# Approximate values from a learned model for materials that may not exist (not simulated directly)

ML-DFT (r2SCAN) run on YCrPd4Zn2 (P4/mmm) finished: maximum local spin magnetic moment μ_spin within a sphere = 3.5 μB
ML-DFT (r2SCAN) run on MnAg₅Se (P4/mmm, No. 123) finished: maximum local spin magnetic moment μ_spin within a sphere = 4.3 μB
ML-r2SCAN+U run on SrV(AsO4)2 (C2/m) finished: maximum local spin magnetic moment μ_spin within a sphere = 0.8 μB
ML-DFT (r2SCAN) run on ScOsGa (Pnma, No. 62) finished: maximum local spin magnetic moment μ_spin within a sphere = 0.3 μB